# ML estimates

ML-HSE06 gives a F atom occupying an O lattice site (F_O) in cation-ordered rock salt lithium orthoniobate (remark: further charges may be stable) a charge-state transition level (+1/0) referenced to the VBM of 4.5 eV. ML-r2SCAN+rVV10 with HSE06 band edges predicts that trigonal CaMg₂As₂(0001) with a CsCl-type HoMg(111) overlayer (remark: this method failed a lab check; 4f levels left out) has an n-type SBH of 0.5 eV. ML-HSE06 + spin-orbit coupling gives an In₀.₈₁₂₅Ga₀.₁₈₇₅As₀.₄₃₇₅P₀.₅₆₂₅/Hg₀.₁₂₅Zn₀.₈₇₅S₀.₃₇₅Te₀.₆₂₅ heterostructure, pseudomorphic on InAs(001) (remark: this method failed a lab check) a valence band offset Ev(In₀.₈₁₂₅Ga₀.₁₈₇₅As₀.₄₃₇₅P₀.₅₆₂₅) − Ev(Hg₀.₁₂₅Zn₀.₈₇₅S₀.₃₇₅Te₀.₆₂₅) of 0.0 eV. ML-r2SCAN predicts that rhombohedral Mg₂Pb₇As₂Te₈ (0001) (R-3m) has an electron work function of 5.4 eV. an ML model of a dielectric-dependent hybrid + spin-orbit coupling predicts that La0.5Y0.5ScO3/BiAl0.25Sc0.75O3 on SrZrO3(001) (remark: this method failed a lab check) has a conduction band offset Ec(BiAl₀.₂₅Sc₀.₇₅O₃) − Ec(La₀.₅Y₀.₅ScO₃) of -2.0 eV. ML-r2SCAN gives orthorhombic Hf₃Sc₂₄Cu₆Au₄ (Pmn2₁) a K0 of 82 GPa. ML-RPBE gives the (001) surface of LaCaCr3Ge2 (Pmma) an adsorption energy of atomic carbon at the GGA-RPBE level of 2.4 eV. an ML model of a dielectric-dependent hybrid + spin-orbit coupling predicts that a La₀.₅Bi₀.₅Ga₀.₅Sc₀.₅O₃/Ba₀.₅Pb₀.₅Zr₀.₅Ge₀.₅O₃ heterostructure, pseudomorphic on KTaO₃(001) (remark: this method failed a lab check) has a valence band offset Ev(La₀.₅Bi₀.₅Ga₀.₅Sc₀.₅O₃) − Ev(Ba₀.₅Pb₀.₅Zr₀.₅Ge₀.₅O₃) of 0.3 eV. an ML model of a dielectric-dependent hybrid + spin-orbit coupling predicts that a CaSnO₃/SrZr₀.₅Ti₀.₅O₃ heterostructure, pseudomorphic on GdAlO₃(001) (remark: this method failed a lab check) has a conduction band offset Ec(SrZr₀.₅Ti₀.₅O₃) − Ec(CaSnO₃) of -0.1 eV. ML-HSE06 predicts that triclinic AgMg₂Nb₂O₈ (P-1) has a predicted bandgap of 2.1 eV. ML-r2SCAN+rVV10 gives orthorhombic RuSb₂(010) grown on orthorhombic In₄Se₃(010) (remark: this method failed a lab check) a work of interfacial separation of 0.5 J/m2. ML-r2SCAN gives Sc2V3Si4 (Pnma) a plasma frequency of 1.5 eV. ML-r2SCAN predicts that triclinic Ba₃Ra₄TaAlO₁₁ (P-1) (temperature: 300) has an isotope-pure κph at T = 300 K, averaged over directions (BTE, r2SCAN) of 1.0 W/(m K). ML-r2SCAN gives the Pt–Zr exchange defect in tetragonal MgZr₂Pt (P4mm) (charge: 0) an energy cost of swapping two nearby atoms of 2.0 eV. ML-r2SCAN+rVV10 gives Si₀.₇₅Zr₀.₂₅O₁.₆₃₄N₀.₂₄₄ glass (remark: a learned potential made the glass) a mass density (ρ) of 3.1 g cm⁻³. ML-r2SCAN predicts that NiSbO4 (I41md) has a formation energy from the elements of -1.3 eV atom⁻¹. ML-r2SCAN+rVV10 predicts that Sn₂₈Te₇₂ glass (remark: a learned potential made the glass) has an E-modulus of 23 GPa. ML-r2SCAN predicts that La₃Be/a-ZrO₂ (remark: a learned potential made the glass) has a work of adhesion Wad for rigid separation of 3.8 J/m2. ML-PBEsol predicts that orthorhombic Co₅AlSi₂ (0 1 0) (Immm) has an electron work function of 4.9 eV. ML-HSE06+D3 gives orthorhombic KCuBe₂Al₂Te₆ (C222₁) a formation energy from the elements of -0.6 eV atom⁻¹. ML-r2SCAN gives monoclinic Mn₃NiGe₂ (Cm) a predicted bandgap of 0.0 eV. ML-r2SCAN predicts that the (10-14) surface of CuNiO2 (R-3m) has an electron work function of 5.1 eV. ML-r2SCAN predicts that Ti₅₉W₂₃B₉Si₉ glass (remark: a learned potential made the glass) has a mass density (ρ) of 7.9 g cm⁻³. ML-r2SCAN gives a neutral Ni vacancy defect (Vac_Ni) in rhombohedral Co₃NiAlGe₃ (R3) (at the Ni-rich extreme) a formation enthalpy of 0.8 eV.